Neural-network predictions for possibly hypothetical materials (not calculations):

AuAl3 [R-3] | ML-r²SCAN | vibrational Helmholtz free energy at 50 K 36.6 meV atom⁻¹
SnZrMnO6 [P4_2nm] | ML-r2SCAN+U and HSE06 | largest electromechanical coupling k_t² 0.05 %